Machine-learning estimates, not calculations

## Pt(111) [Fm-3m]/KLaTe2(10-14) [R-3m] interface
ML-r2SCAN+rVV10 results
remark: this method failed a lab check: work of separation
work of separation: 1.63 J/m²

## I4/mmm NbGa3(112) on P4/nmm BiOF(001)
ML-r2SCAN+rVV10 results
remark: this method failed a lab check: work of separation
work of separation: 0.89 J/m²

## Mo3B2(201) [P4/mbm]/CuAl(11-2) [C2/m] interface
ML-r2SCAN+rVV10 results
work of separation: 4.02 J/m²

## P42/mnm IrO2(101) on Pm-3m MgAu(111)
ML-r2SCAN+rVV10 results
work of separation: 2.82 J/m²

## P4/mmm TiAl(101) on Fm-3m ZrC(100)
ML-r2SCAN+rVV10 results
work of separation: 2.47 J/m²

## NiCl2(0001) [R-3m]/SrHfO3(010) [Pnma] interface
ML-r2SCAN+rVV10 results
work of separation: 0.48 J/m²

## P4/mmm TaRu(101) on Pmmn RuB2(100)
ML-r2SCAN+rVV10 results
work of separation: 5.06 J/m²

## Mg(0001) on YAlO3(100)
ML-r2SCAN+rVV10 results
remark: this method failed a lab check: a work of adhesion's change between two substrates
work of separation: 1.04 J/m²

## ZrSi2(021) [Cmcm]/NaInS2(10-14) [R-3m] interface
ML-r2SCAN+rVV10 results
remark: this method failed a lab check: work of separation
work of separation: 0.65 J/m²

## HfSe2(0001) [P-3m1]/CaCrO4(100) [I41/amd] interface
ML-r2SCAN+rVV10 results
work of separation: 0.3 J/m²

## Pm-3m YbHg(100) on P63mc CdSe(11-20)
ML-r2SCAN+rVV10 results
remark: this method failed a lab check: work of separation
work of separation: 1.85 J/m²

## Re(0001) [P63/mmc]/HoRh(111) [Pm-3m] interface
ML-r2SCAN+rVV10 results
work of separation: 3.9 J/m²